Surrogate-model predictions

## Si, interstitial vanadium next to a substitutional Ga impurity
ML-predicted HSE06 results
binding energy (positive if they attract) (between neutral defects): 1.64 eV

## zinc-blende InP [F-43m], Mg on In's site next to Na on In's site
estimated HSE06 results
remark: shallow levels aren't counted
transition level above valence band (0/-1): 0.15 eV

## beta-Si$_3$N$_4$ [P6$_3$/m], missing Si atom next to B at the Si position
ML-estimated HSE06 results
remark: shallow levels aren't counted
transition level above valence band (-4/-5): 4.08 eV

## 4H-SiC, interstitial Cl next to a Si-on-C antisite defect
ML-estimated HSE06 results
binding energy (positive if they attract) (Si_C(+1) + Cl_i(+1) → Si_C–Cl_i(+2)): 0.7 eV

## bixbyite In$_2$O$_3$ [Ia$\bar{3}$], interstitial Fe next to interstitial F
ML-estimated HSE06 results
binding energy (positive if they attract) (F_i(-1) + Fe_i(+1) → F_i–Fe_i(0)): 0.64 eV

## cubic Y$_2$O$_3$ [Ia$\bar{3}$], interstitial Y next to Zn at the Y position
ML-estimated HSE06 results
remark: shallow levels aren't counted
transition level below conduction band (+2/0): 1.53 eV

## beta-Ga2O3 [C2/m], F on O's site next to interstitial Co
ML-predicted HSE06 results
remark: shallow levels aren't counted
transition level above valence band (+3/+2): 2.07 eV

## monoclinic ZrO2 [P21/c], Fe on Zr's site next to Ge on Zr's site
ML-predicted HSE06 results
remark: shallow levels aren't counted
transition level above valence band (-1/-2): 3.29 eV

## monoclinic HfO2 [P21/c], Al on Hf's site next to Si on O's site
ML-estimated HSE06 results
remark: shallow levels aren't counted
transition level above valence band (+3/+1): 3.07 eV

## molybdenite (MoS$_2$) [P6$_3$/mmc], interstitial C next to Cu at the Mo position
estimated HSE06 results
remark: shallow levels aren't counted
transition level above valence band (+1/0): 0.19 eV

## theta-Al$_2$O$_3$, interstitial Co next to Ti at the Al position
ML-estimated HSE06 results
remark: shallow levels aren't counted
transition level above valence band (+3/+2): 1.7 eV

## cuprite Cu$_2$O [Pn$\bar{3}$m], Ag diffusing interstitially, q=+1
estimated r²SCAN results
migration barrier: 0.27 eV

## GaN, interstitial Co next to S at the N position
ML-HSE06 results
binding energy (positive if they attract) (S_N(+1) + Co_i(+1) + 2 e⁻ → S_N–Co_i(0)): -0.55 eV

## InGaZnO4 [P2/m], P migration by the interstitial mechanism, ordered crystalline, charge -1
ML-estimated HSE06 results
migration barrier: 0.97 eV

## wurtzite AlN [P63mc], Sn on Al's site next to interstitial Mn
ML-estimated HSE06 results
binding energy (positive if they attract) (Sn_Al(+1) + Mn_i(+1) → Sn_Al–Mn_i(+2)): -0.42 eV

## zinc-blende SiGe, P at the Ge position next to In at the Si position, ordered alloy
estimated HSE06 results
binding energy (positive if they attract) (In_Si(-1) + P_Ge(+1) → In_Si–P_Ge(0)): 0.78 eV

## AlAs, Te at the As position next to Sn at the Al position
surrogate HSE06 results
binding energy (positive if they attract) (Fermi level at mid-gap): -0.51 eV

## ZnO, Cl at the O position next to As at the Zn position
ML-HSE06 results
remark: shallow levels aren't counted
transition level above valence band (+4/+2): 0.74 eV

## Si2N2O [Cmc21], vacancy of N next to interstitial H
ML-HSE06 results
remark: shallow levels aren't counted
transition level above valence band (+2/0): 1.72 eV

## α-quartz SiO$_2$, interstitial Li next to Al at the Si position
estimated HSE06 results
binding energy (positive if they attract) (between neutral defects): 7.39 eV

## HfZrO$_4$ [Pc], Y at the Zr position next to Ta at the Zr position, ordered alloy
ML-HSE06 results
binding energy (positive if they attract) (Fermi level at the host's own trapped hole's level): 0 eV

## ZnSe, Ti at the Zn position next to Ga at the Zn position
ML-predicted HSE06 results
binding energy (positive if they attract) (between neutral defects): 0.16 eV

## GaSb, Sn at the Ga position next to Si at the Sb position
estimated HSE06 results
binding energy (positive if they attract) (between neutral defects): 1.13 eV

## Cu, vacancy-mediated Zn diffusion on the Cu sublattice
ML-r²SCAN results
migration barrier: 0.77 eV

## zircon-type HfSiO$_4$, W at the Si position next to Mg at the Hf position
surrogate HSE06 results
remark: shallow levels aren't counted
transition level above valence band (-1/-2): 4.91 eV

## 2H-WSe$_2$ [P6$_3$/mmc], Nb at the W position next to B at the W position
ML-HSE06 results
remark: shallow levels aren't counted
transition level above valence band (0/-1): 0.21 eV

## GaP, interstitial K next to Si at the P position
ML-HSE06 results
binding energy (positive if they attract) (Si_P(-1) + K_i(+1) → Si_P–K_i(0)): 0.5 eV

## rutile GeO$_2$, interstitial Ni next to Zn at the Ge position
ML-HSE06 results
remark: shallow levels aren't counted
transition level below conduction band (+1/0): 3.28 eV

## CdTe, interstitial Mn next to In at the Cd position
ML-predicted HSE06 results
remark: shallow levels aren't counted
transition level above valence band (+3/+2): 0.02 eV

## α-SnO [P4/nmm], Lu on Sn's site next to N on O's site
ML-estimated HSE06 results
binding energy (positive if they attract) (Lu_Sn(-1) + N_O(-1) + 2 h⁺ → Lu_Sn–N_O(0)): 0.3 eV

## Ge, interstitial O next to interstitial Co
ML-estimated HSE06 results
binding energy (positive if they attract) (Fermi level at mid-gap): 0.35 eV

## tungstenite (WS$_2$) [P6$_3$/mmc], Ti at the W position next to Be at the W position
surrogate HSE06 results
binding energy (positive if they attract) (between neutral defects): 0.54 eV